Surrogate-model predictions

estimated r2SCAN run on GaN, W_Ga–V_Ga complex, q = 0, wurtzite finished: migration barrier = 2.99 eV
ML-HSE06 run on romarchite (SnO), B-on-Sn substitution immediately neighbouring C on the Sn sublattice finished: reaction energy gain for B_Sn(+1) + C_Sn(0) → B_Sn–C_Sn(+1) = 0.77 eV
ML-HSE06 run on ZrSiO4 (space group I41/amd), single P atom replacing Si directly beside Te on the O sublattice (remark: shallow levels aren't counted) finished: E(-1/-3) − E_VBM = 6.21 eV
ML-predicted HSE06 run on h-BN (space group P63/mmc), B_N substitution next to Ca substituting for B finished: binding energy evaluated at mid-gap = 1.58 eV
ML-predicted HSE06 run on wurtzite AlN, As_N substitutional defect and one C atom in place of a host N atom side by side (remark: shallow levels aren't counted) finished: transition level below conduction band (0/-1) = 3.28 eV
estimated HSE06 run on 4H-SiC, P_C substitution next to a Sb atom occupying a C site (remark: shallow levels aren't counted) finished: thermodynamic +2/0 level above the valence band = 3.01 eV
ML-estimated HSE06 run on monoclinic ZrO2 (space group P21/c), In_Zr-Na_i pair (remark: shallow levels aren't counted) finished: +1/0 charge-state transition energy above the VBM = 0.39 eV
ML-predicted HSE06 run on ZnO, vacancy-assisted Nb on Zn sites (with V_Zn) in the -1 charge state, wurtzite finished: activation energy for migration = 1.76 eV
estimated r2SCAN run on ZnS, vacancy-mediated Sb_Zn (V_Zn partner) with charge -1, zinc-blende finished: migration barrier = 1.6 eV
ML-estimated HSE06 run on 2H-MoS2 (space group P63/mmc), Al on Mo's site next to interstitial Ni (remark: shallow levels aren't counted) finished: location of ε(0/-1) above the valence band edge = 0.04 eV
ML-HSE06 run on germanium, lithium interstitial next to a lithium atom at an interstitial site finished: equilibrium binding energy at the conduction band's bottom = 0 eV
ML-HSE06 run on tetragonal rutile SnO2, Mg on the Sn sublattice with substitutional Nb on the Sn site as its nearest neighbour finished: E_B (neutral) = 2.91 eV
ML-predicted HSE06 run on orthorhombic Si2N2O, P_Si-Li_i complex finished: binding energy with pair and constituents neutral = 3.75 eV
surrogate HSE06 run on B1 MgO, Al at a Mg site next to an extra, interstitial Mn atom finished: binding energy (positive if they attract) (Al_Mg(+1) + Mn_i(0) → Al_Mg–Mn_i(+1)) = 0.3 eV
ML-HSE06 run on zinc-blende ZnSe (space group F-43m), arsenic in place of one zinc atom next to an extra, interstitial hydrogen atom finished: reaction energy gain for As_Zn(+1) + H_i(+1) → As_Zn–H_i(+2) = 0.03 eV
ML-HSE06 run on silicon, vacancy of Si next to interstitial C finished: binding energy of the neutral pair = 3.23 eV
estimated HSE06 run on bixbyite Y2O3, single Zr atom replacing Y next to the In_Y substitutional defect finished: charge-neutral pair binding energy = 0.26 eV
surrogate HSE06 run on ZnTe, substitutional Ta on the Zn sublattice diffusing with a Zn vacancy with charge +1, zinc-blende finished: kinetic barrier to long-range diffusion = 1.63 eV
ML-estimated HSE06 run on corundum (Al2O3), La on Al's site next to Sc on Al's site (remark: shallow levels aren't counted) finished: transition level above valence band (+2/+1) = 0.34 eV
ML-estimated HSE06 run on SiGe, ordered as zinc blende (the real alloy is random), Sb_Si-Cu_i complex finished: binding energy for E_F pinned at the valence band's top = -0.25 eV
ML-r2SCAN run on InP, W in interstitial configuration, q = +3, zinc-blende finished: activation energy for migration = 1.61 eV
ML-predicted HSE06 run on La2O3 (space group P-3m1), +3 state of Y(i), hexagonal finished: migration energy = 1.56 eV
estimated HSE06 run on beta-Ga2O3 (space group C2/m), Mg_Ga-Na_i pair finished: binding energy (positive if they attract) (between neutral defects) = 4.01 eV
surrogate HSE06 run on m-HfO2, Cd on Hf's site next to interstitial F finished: binding energy evaluated at the host's own trapped hole's level = 0.42 eV